{"compound": "Yb₇MgSn₈Pd₈", "space_group": "F4̄3m, #216", "method": "ML-r2SCAN+rVV10", "ΔHf [eV atom⁻¹]": -0.8}